# Output of a DFT surrogate for materials that may not exist (not calculations)

| Formula | Functional | Remark | Work of separation [J/m²] |
|---|---|---|---|
| trigonal CaI2(0001)/hexagonal NiSb(0001) stack | ML-r2SCAN+rVV10 | this method failed a lab check | 0.45 |
| rhombohedral RbSmSe2(10-14)/tetragonal MgSiAs2(101) stack | ML-r2SCAN+rVV10 | this method failed a lab check | 0.62 |